Surrogate-model predictions

| crystal | functional | remark | result |
|---|---|---|---|
| MgGeAs₂ (110) on an AlAs (110) substrate | estimated r²SCAN+rVV10 | - | work of separation (WoS) 1.66 J m-2 |
| film of Na (110) on bixbyite-structured In₂O₃ (110) | estimated r²SCAN+rVV10 | this method failed a lab check: a work of adhesion's change between two substrates | interfacial cleavage energy 1.67 J m-2 |
| F-43m TiPtSn(100) on Fd-3m Ge(100) | estimated r²SCAN+rVV10 | - | work of separation (WoS) 2.09 J m-2 |
| Ni₃P (110) on a Ti₃AlC (100) substrate | estimated r²SCAN+rVV10 | - | work of separation (WoS) 3.84 J m-2 |
| Fm-3m Co2FeGa(100) on Fm-3m NaI(100) | estimated r²SCAN+rVV10 | this method failed a lab check: work of separation | work of separation (WoS) 0.65 J m-2 |
| Cu₂ZnGeTe₄ (001) on a BiInO₃ (110) substrate | estimated r²SCAN+rVV10 | - | work of separation (WoS) 0.97 J m-2 |
| film of Li (110) on LiGaO₂ (010) | estimated r²SCAN+rVV10 | this method failed a lab check: a work of adhesion's change between two substrates | interfacial cleavage energy 2.02 J m-2 |
| Pm-3m YZn(100) on Pm-3m Ni3Ge(100) | estimated r²SCAN+rVV10 | - | work of separation (WoS) 4.48 J m-2 |